Estimated by a model fitted to DFT

[surrogate r²SCAN+rVV10] Pm-3m LaCd(100) on P63/mmc VP(10-10): interfacial work of separation = 2.5 J/m²
[surrogate r²SCAN+rVV10] rock-salt MgO(100)/rhombohedral RbYS2(0001): interfacial work of separation = 0.18 J/m²